ML estimates (not first-principles results):

[ML-r2SCAN+rVV10] Sn3In2Sc3S10 [I-42m]: R(650 nm) = 30 %
[ML-DFT-r2SCAN] Zn2Ca3 [P42/mnm]: R(650 nm) = 77 %
[ML-DFT-r2SCAN] PtY4Ca2Ge3 [P-4m2]: R(650 nm) = 46 %
[ML-DFT-r2SCAN] Zn4La9N [I4/m]: R(650 nm) = 63 %